Machine-learning estimates, not calculations

ML-estimated r2SCAN+rVV10 gives orthorhombic Ni$_{2}$Ge(001) with a cubic V$_{3}$Sb(100) overlayer an interfacial work of separation of 4.2 J m⁻².